* Li2VGeO5 in P4/nmm, neutral v_{O}: ML-r2SCANh change in total cell magnetization due to one vacancy 0.002 Bohr magnetons
* Zr2ScC2 (zirconium scandium carbide) in Pmmm, neutral V_{C}: ML-r²SCAN change in total cell magnetization due to one vacancy 0.002 Bohr magnetons
* Hf2Zr2GaPb in P1, neutral Pb vacancy: ML-r2SCAN+rVV10 change in total cell magnetization due to one vacancy 0.004 Bohr magnetons
* Ba5Ta10Ge3Sb2Rh5 in I4mm, neutral Ba vacancy: ML-r²SCAN change in total cell magnetization due to one vacancy 0.002 Bohr magnetons